Estimates, from a fitted model

For each compound: ML-estimated indentation hardness [GPa]; ML-estimated Debye temperature [K]; ML-estimated thermal conductivity κ [W/(m K)]; ML-estimated incompressibility [GPa]
SrGaAgS3 = 2.2, 265, 0.80, 52
yttrium chromium nitride (YCr$_3$N$_4$) = 18, 660, 7.8, 213
Ta$_{0.99}$Re$_{0.01}$ intermetallic = 1.2, 255, 51, 199
GeW$_2$ = 9, 352, 10, 273
Cr$_{0.07}$Ni$_{0.93}$ intermetallic = 1.5, 464, 46, 197
VNbTiYbCu [Im-3m] = 3.8, 249, 13, 95
Mo$_{0.5}$Ni$_{0.5}$ intermetallic = 5.5, 459, 36, 243
DyAl$_3$ intermetallic [I4/mmm] = 2.1, 412, 52, 78